These calculated values have been blurred a little, so none is exact.

The approximate r²SCAN+rVV10 with HSE06 band edges result for the valence band offset ΔEv (positive if lower in the top layer) of a WSeS/MoSe2 van der Waals heterostructure (remark: this method failed a lab check: barrier for holes) is 0.22 eV.
For reference, the approximate PBE0 binding energy (isolated defects minus complex) for C_O^2+ + Cu_i^+ ⇌ (C_O–Cu_i)^3+ for a C-on-O substitution next to an interstitial Cu atom (C_O–Cu_i) in α-quartz SiO2 (P3_221, no. 154) (remark: C_O–Cu_i(+3) may not be converged; the host may rearrange around C_O–Cu_i(+3)) is -1.1 eV.
This section concerns Br_i diffusion in β-Ga2O3 (1- charge state) (remark: In r2SCAN a form with the displaced host atom further from the guest, or the host further rearranged, lies up to 0.2 eV below the lowest compact form), whose upper limit on E_mig for (1 0 0) in-plane diffusion in approximate DFT (r2SCAN) is 3.26 eV.
The entry for a Hf-on-Si substitution next to an interstitial Li atom (Hf_Si–Li_i) in alpha-quartz SiO2 (P3_221, no. 154) records the approximate hybrid DFT (HSE06) metastable (0/+) CTL below the CBM as about 1.23 eV.
Estimated barrier to migration in the [0 0 1] direction for Cl migration by the interstitial mechanism in GeO2 (P3121, α-quartz, charge +1) (approximate hybrid DFT (HSE06)): 1.26 eV.
Applied to a film of MoSi2 (001) on InTaO4 (010) (remark: this method failed a lab check: a barrier's change between two metals on one substrate), approximate r²SCAN+rVV10 with HSE06 band edges gives the n-type Schottky barrier height as about 1.16 eV.
Approximate hybrid DFT (HSE06) interstitial site energy in the bulk-like region of Si, referenced to the main interfacial site for the Si0.75Ge0.25/Si(001) interface containing Cu interstitials (1.69×10¹⁴/cm²) (remark: the alloy is an ordered stand-in): 0.03 eV.
Approximate r²SCAN with HSE06 band edges predicts the n-type Schottky barrier height for YPt2 on top of GaP (110) (remark: this method failed its lab check) to be 1.35 eV.
Entry for a Ga-on-Si substitution next to a vacancy on the Si sublattice (Ga_Si–V_Si) in 4H-SiC (remark: Ga_Si–v_Si(0) can rearrange into a lower defect; Ga_Si–v_Si can rearrange into a lower defect; v_Si can rearrange into a lower defect): approximate hybrid DFT (HSE06) binding energy (isolated defects minus complex) for neutral defects = 0.60 eV.
The p-type Schottky barrier height for a film of YP (100) on Bi2MoO6 (110) (remark: this method failed a lab check: a barrier's change between two metals on one substrate), according to approximate r²SCAN+rVV10 with HSE06 band edges, is about 3.0 eV.
If you need the change in band lineup (In0.5Al0.5As minus In0.5Ga0.5As) for B_Al, B_Ga or B_In at the In0.5Al0.5As/In0.5Ga0.5As(001) interface (1.44×10¹⁴/cm²), approximate DFT (r2SCAN) gives about 0.0 eV.
Density functional theory with approximate r²SCAN with HSE06 band edges puts the n-type Schottky barrier height for TiN on top of AlGaAs2 (110) (remark: this method failed a lab check: a barrier's change between two contacts on one III–V crystal; this method failed a lab check: a barrier's change between two nitrides or other such compounds on Si or Ge) at about 0.8 eV.
Question: For La on Hf's site next to La on Hf's site in HfO2 (Pca21), what is the binding energy (isolated defects minus complex) for La_Hf^- + La_Hf^- ⇌ (La_Hf–La_Hf)^2- in approximate hybrid DFT (HSE06)? Answer: about -0.4 eV.
The interface segregation energy E_seg with respect to bulk Ge for the GaAs/Ge(110) interface containing Cu interstitials (1.46×10¹⁴/cm²) (remark: another sort of site lies lower), according to approximate hybrid DFT (HSE06), is -0.06 eV.
With exchange and correlation described by approximate r²SCAN+rVV10 with HSE06 band edges, the conduction band offset ΔEc (positive if lower in the bottom layer) for a WTe2/ZrS2 van der Waals heterostructure (remark: unreliable, as it has next to no gap) is 1.3 eV.
Q: What is the approximate r²SCAN+rVV10 work of adhesion W_adh for rigid separation for the monolayer α-In2Se3 (tetrahedral In down)/Pd (111) interface? A: 0.97 J/m2.
The (3-/-) CTL below the CBM obtained with approximate hybrid DFT (HSE06) for a N-on-P substitution next to a vacancy on the P sublattice (N_P–V_P) in zinc-blende GaP (remark: N_P–v_P(-3) can rearrange into a lower defect; N_P–v_P can rearrange into a lower defect) is about -0.1 eV.
